Q: What does ML-r2SCAN meta-GGA give for Be2InPN4 (Pmn2_1, #31)?
A: The m*_pol (electron) is 0.4 m_0.

Q: What does ML-r2SCAN meta-GGA give for the silver zinc vanadium oxide AgZnVO4 (Pnma, #62)?
A: The m*_pol (electron) is 3.4 m_0.

Task: estimate the ML-r2SCAN meta-GGA result for monoclinic terbium oxyhydroxide.
Answer: m*_pol (electron) 0.9 m_0

Q: What does ML-r2SCAN meta-GGA give for Hf3MgGa10W2O28 (Pbcn, #60)?
A: The m*_pol (electron) is 5 m_0.

Q: What does ML-r2SCAN meta-GGA give for Cs2K3Sc2NbO8 (P21)?
A: The m*_pol (electron) is 2.1 m_0.

Task: estimate the ML-r²SCAN+rVV10 and r²SCAN result for KLa2PTe2 (P-3m1).
Answer: m*_pol (electron) 0.6 m_0

Task: estimate the ML-r2SCAN meta-GGA result for the lithium tin nitride LiSn2N3 (Cmc2_1, #36).
Answer: m*_pol (electron) 0.18 m_0

Q: What does ML-r2SCAN meta-GGA give for AlO(OH) (P21/m)?
A: The m*_pol (electron) is 0.6 m_0.